lanthanum indate/KTaxNb1−xO3 (x = 0.5), coherently strained to (001)-oriented NdScO3 by an ML model of a dielectric-dependent hybrid with spin–orbit coupling (remark: this method failed a lab check) => conduction band offset of KTa0.5Nb0.5O3 with respect to LaInO3 -1.83 eV
LaY2In2(210) slab (space group No. 127) by ML-DFT-r2SCAN => E_vac − EF 3.45 eV
C13H12N2O4 (space group No. 4) by ML-r2SCAN+rVV10 => E_form -0.20 eV atom⁻¹
CaPdIn (space group Pnma), (100) surface by ML-DFT-r2SCAN => E_vac − EF 2.69 eV